Crystal & Space group & Method & Reflectance at a wavelength of 633 nm [%] \\
\hline
Ba$_2$NbPd$_2$Au$_2$O$_{10}$ & Fm$\bar{3}$m & ML-DFT-r2SCAN & 22.6 \\
Y$_4$Ag$_3$Al & P$\bar{4}$2m & ML-DFT-r2SCAN & 51.5 \\